| Formula | Space group | Theory | Remark | Result |
|---|---|---|---|---|
| Ca3ZrO5 | I4/mcm | ML-DFT (r2SCAN) | without LO-TO splitting | highest optical phonon frequency at Γ 773 cm⁻¹ |
| SnTe2 | I-42d | ML-r2SCAN+rVV10 | - | average linear thermal expansivity at T = 300 K 12.5 10⁻⁶/K |
| Sc2HfPt3AlMg2 | Cmc21 | ML-hybrid DFT (HSE06) | - | predicted band gap 0.00 eV |
| single-layer SnSe contacted by NbSe2 | - | ML-r2SCAN+rVV10 with HSE06 band edges | this method failed a lab check | Schottky barrier Φn 1.55 eV |